According to an ML model of the study of adsorption in HSE06+D4 (starting from r2SCAN's structures), a (013)-oriented surface of Fe1 Ge2 O4 (Imma, #74) has an adsorption energy of O by HSE06+D4 of 0.95 eV.

According to ML-r2SCAN+rVV10, a neutral S vacancy in CeThS4 (P4/mmm) (S-rich) has a formation energy of 1.87 eV.

At the ML-r2SCAN+rVV10 level, melt-quenched amorphous K–As–Se (23 at.% K, 12 at.% As and 65 at.% Se) (remark: a learned potential made the glass) shows a Young's modulus of 15.7 GPa.

At the ML model of a learned potential level, melt-quenched amorphous SiAlTiOx (Si:Al:Ti = 42:33:25) shows a density of 2.71 g/cm³.

At the ML-HSE06 + SOC level, the junction between Cd0.5Zn0.5Se and In0.75Al0.125Ga0.125As on a (001) AlAs0.75Sb0.25 substrate (remark: this method failed a lab check) shows a hole barrier from the first layer into the second of -0.88 eV.

At the ML-r2SCAN with HSE06's shift level, amorphous W45La32B23 oxide (remark: a learned potential made the glass; this method failed a lab check) shows an estimated Tauc gap of 4.48 eV.

According to an ML model of a dielectric-dependent hybrid + SOC, the junction between β-Ga0.5Al1.5O3 and β-AlGaO3 on a (010) β-In0.25Ga1.75O3 substrate (remark: this method failed a lab check) has a hole barrier from the first layer into the second of -0.12 eV.

At the ML-r2SCAN+rVV10 level, NdIrTe (F-43m) shows a shear modulus of 43.1 GPa.

At the ML-r2SCAN+rVV10 level, Fd-3m LaRu2(100) on F-43m BP(110) (remark: this method failed a lab check) shows a work of separation of 2.98 J/m².

According to an ML model of a dielectric-dependent hybrid + SOC, the junction between β-Ga1.25Al0.75O3 and β-Al1.5In0.25Ga0.25O3 on a (001) β-Al0.5Ga1.5O3 substrate (remark: this method failed a lab check) has an electron barrier from the first layer into the second of 0.22 eV.

At the ML-r2SCAN+rVV10 level, Li2O (111)/monoclinic BiVO4 (11-1) (remark: this method failed a lab check) shows a work of separation of 0.85 J/m².

At the ML-r²SCAN level, melt-quenched amorphous W-Si-Sr-O-N (cation ratio W:Si:Sr = 67:20:13, N/(N+O) = 0.5) (remark: a learned potential made the glass) shows a static dielectric constant of 14.9.

According to ML-DD-r2SCANH with spin-orbit coupling, SrY3ScO7 (Iba2) has an estimated band gap of 6.14 eV.

According to ML-r2SCAN with HSE06 band edges, a Pr-for-Mg substitution in Mg3 N4 W1 (Pmn21, #31) (remark: further charges may be stable; 4f levels left out) has a transition level above valence band (0/-1) of 4.25 eV.

According to ML-r2SCAN+rVV10, Ir (111) in contact with Sr-terminated SrHfO3 (101) (remark: this method failed a lab check) has a work of separation of 1.03 J/m².

According to ML-r2SCAN+rVV10, two-layer LaAgGe2Se6 (remark: this method failed a lab check) has a work of separation of 0.301 J/m².

At the ML-r2SCAN with HSE06 band edges level, VIr3 on GaP(001) (remark: this method failed a lab check) shows an electron barrier of 1.11 eV.

According to ML-r2SCAN+rVV10 with HSE06 band edges, a Hf2N2S (0001)/cubic GeTe (100) stack has a valence offset (film less substrate) of -1.75 eV.

According to ML-r²SCAN, Ba1 Pt1 Zn1 (P213, #198) has a formation energy of -0.72 eV per atom.

At the ML-r²SCAN level, Os3Sc on amorphous ZrO2 (remark: a learned potential made the glass; this method failed a lab check) shows an effective work function of 3.94 eV.

At the ML-r²SCAN level, Cr1 O9 Pt1 Ti3 (Cmcm, #63) shows an electron effective mass of 1.72 electron masses.

At the ML-HSE level, Ge4 V7 (P63/mmc, #194) shows an estimated band gap of 0.00 eV.

According to ML-r2SCAN+rVV10, the (100) surface of MnC6H2O4N2·2H2O (P-1) (from the bulk band edges) has an ionization energy of 5.03 eV.

At the ML-r2SCAN with hybrid band edges level, amorphous Ti0.8La0.2O1.38Er0.35 on 4H-SiC (remark: a learned potential made the glass; this method failed a lab check; 4f levels left out) shows an electron barrier of -0.20 eV.

At the ML-RPBE level, a (001)-oriented surface of La1 Ni3 Se1 (P4/nmm, #129) shows an adsorption energy of CO by RPBE of -0.68 eV.

At the ML-r2SCAN+rVV10 level, melt-quenched amorphous Ge–Se–S (63 at.% Ge, 20 at.% Se and 17 at.% S) (remark: a learned potential made the glass) shows a formation energy of -0.03 eV/atom.

According to ML-r2SCAN+U, a (100)-oriented surface of Co1 F6 Y1 (Fm-3m, #225) (from the bulk band edges) has an ionization energy of 9.75 eV.

According to ML-r2SCAN+rVV10 with HSE06 band edges, single-layer ZrS3 supported on Pt (111) (remark: this method failed a lab check) has an electron barrier of 0.32 eV.

According to ML-r²SCAN, C5 Nb4 U1 (Immm, #71) has a plasma frequency of 3.88 eV.

At the ML-r2SCAN+rVV10 level, single-layer SnSe2 supported on Td-WTe2 shows a unrelaxed work of separation of 0.25 J/m².

At the ML-r²SCAN level, a (11-21)-oriented surface of N18 Ta5 Zr12 (P-3m1, #164) shows a surface energy of 2.05 J/m².

According to ML-r2SCAN+rVV10, Be5 S4 Sb3 Te4 (I41/a, #88) has a hole mass of 0.64 m_e.